Rh(111) bonded to C49-structured TiSi2(111); ML-r2SCAN+rVV10 (remark: this method failed a lab check); interfacial work of separation 4.64 J m⁻²
Ag(001) on S-ended Ti2SC(0001) (211 MAX structure); ML-r2SCAN+rVV10 (remark: this method failed a lab check); interfacial work of separation 1.55 J m⁻²
Pd(111) on VSi2(11−21) (C40 structure); ML-r2SCAN+rVV10 (remark: this method failed a lab check); interfacial work of separation 4.31 J m⁻²
Ba(110) on ZnWO4(010) (wolframite structure); ML-r2SCAN+rVV10 (remark: this method failed a lab check); interfacial work of separation 1.55 J m⁻²